Compound, Symmetry, Case, Method, Remark, Result
"HfSiO4/InTi interface, interfacial oxygen 4.5 nm⁻²", -, -, ML-r2SCAN meta-GGA, a learned potential made the glass; this method failed a lab check, WF_eff 4.32 eV
ScPd3 contact on AlGaN2(0001), -, -, ML-r2SCAN meta-GGA, -, interface energy E_int 1.17 J/m^2
orthorhombic GaNiTa6, Amm2, -, ML-r2SCAN meta-GGA, -, predicted energy gap 0.00 eV
monoclinic In2CuLiTe4(011) surface, Pc, from the bulk band edges, ML-r2SCAN+rVV10, -, VBM depth below vacuum 5.09 eV
amorphous Ge0.37Sb0.09Se0.54, -, -, an ML model of a learned potential, -, ρ 4.71 g/cm3
"amorphous AlSiOxNy (Al:Si = 92:8, O:N = 55:45)", -, -, ML-r2SCAN+rVV10, a learned potential made the glass, per-atom formation energy -2.30 eV per atom
hexagonal GeGa2, P6/mmm, "neutral point defect V_Ge, at the Ge-rich extreme", ML-r2SCAN meta-GGA, -, formation energy -0.02 eV
orthorhombic Ir6TaSc5, Immm, -, ML-HSE06 hybrid DFT, -, predicted energy gap 0.00 eV
rhombohedral MgGeTe2, R-3m, "point defect Ga_Ge, in the growth regime where the defect forms most readily", ML-r2SCAN+rVV10 with HSE06 band edges, further charges may be stable, formation energy (E_F = E_g/2) 0.31 eV
monoclinic Ir2La5O12(001) surface, C2/m, from the bulk band edges, ML-HSE06 hybrid DFT, -, VBM depth below vacuum 5.41 eV
rhombohedral Ir2MoSc2CaO11, R3m, -, ML-HSE06 hybrid DFT, -, predicted energy gap 0.58 eV
orthorhombic Ag2La5C2, Pbam, -, ML-r2SCAN meta-GGA, -, electrical resistivity at 300 K 218 μΩ-cm
Ti5Si3(10-10) on a Na2Se(110) substrate, -, -, ML-r2SCAN+rVV10 with HSE06 band edges, this method failed a lab check, barrier height Φ_Bn 0.02 eV
monoclinic B2O3 (boric oxide), Cm, (001) surface, ML-r2SCAN meta-GGA, -, surface energy σ 0.11 J/m^2
tetragonal Rh2NdB2, I4/mmm, -, ML-r2SCAN meta-GGA, -, plasma frequency 4.62 eV
Zr5AgSn3, P63/mcm, -, ML-GGA-PBEsol, -, predicted energy gap 0.00 eV
amorphous Si0.49Sr0.28B0.23O1.605, -, -, ML-r2SCAN meta-GGA, a learned potential made the glass, ε(0) 6.71
Fe(SeO4)F, C2/c, -, ML-HSE06 hybrid DFT, -, ε_∞ 3.32
hexagonal SnCuSm(11-20) surface, P6_3mc, -, ML-r2SCAN meta-GGA, -, surface energy σ 1.27 J/m^2
MgSi2GeO7, C2/c, at 300 K, ML-r2SCAN meta-GGA, -, lattice contribution to thermal conductivity in the isotopically pure limit 7.7 W/mK
monoclinic RhTl2F5, P2/c, -, ML-r2SCAN meta-GGA, -, average electron effective mass 1.37 mₑ
HfO2/Mg3Ba interface, -, -, ML-r2SCAN meta-GGA, a learned potential made the glass; this method failed a lab check, WF_eff 3.21 eV
"TiO2(101) (I4_1/amd) with an Y2GeO5(20-1) overlayer, lattice match 2", -, -, ML-r2SCAN+rVV10, this method failed a lab check, ideal work of separation 1.21 J/m^2
monoclinic CdSiS3, Pc, point defect Li_Cd, ML-r2SCAN+rVV10 with HSE06 band edges, further charges may be stable, acceptor ionization energy (0/-) 0.79 eV
ML MoS2 channel with a Hf0.8Pr0.2O1.9 dielectric, -, -, ML-r2SCAN with hybrid band edges, a learned potential made the glass; this method failed a lab check; 4f levels left out, "conduction band offset (CBO, Hf0.8Pr0.2O1.9 relative to MoS2) 2.82 eV"
cubic SnHf, F-43m, -, ML-HSEsol, without LO-TO splitting, ω_max(Γ) 174 cm⁻¹
cubic Hg3OMo3, I-43m, -, ML-r2SCAN meta-GGA, -, r2SCAN plasma frequency 2.48 eV
triclinic Rb4Th2C6Se18, P-1, -, ML-HSE06 hybrid DFT, -, predicted energy gap 2.43 eV
monoclinic VRb3O3S, P2_1/m, point defect O_i, ML-r2SCAN with HSE06 band edges, further charges may be stable, acceptor ionization energy (0/-) 2.78 eV
ZrO2/Ru3Ti interface, -, -, ML-r2SCAN meta-GGA, a learned potential made the glass; this method failed a lab check, WF_eff 4.27 eV
tetragonal Ga2AuTi5, I4/mcm, -, ML-r2SCAN meta-GGA, -, elastic shear modulus 62 GPa
tetragonal InPd2Sc, P4/mmm, "In and Pd on each other's sites, charge: 0", ML-r2SCAN meta-GGA, -, swap energy ΔE_swap for two nearby atoms 1.26 eV